Estimated by a model fitted to DFT

surrogate r²SCAN+rVV10 predicts that Cu3Au(111) on AlN(11−20) (wurtzite structure) (remark: this method failed its lab check) has a work of separation (WoS) of 1.63 J m⁻².

surrogate r²SCAN+rVV10 predicts that the TmTl(110)/Na(100) interface has a work of interfacial separation of 0.85 J m⁻².

surrogate r²SCAN+rVV10 predicts that the AlF$_{3}$(11$\bar{2}$0)/MgAl$_{2}$C$_{2}$(0001) interface has a work of interfacial separation of 0.51 J m⁻².

surrogate r²SCAN+rVV10 predicts that the Hf$_{2}$Si(211)/InSe(0001) [P$\bar{6}$m2] interface (remark: this method failed a lab check: work of separation) has a work of interfacial separation of 1.38 J m⁻².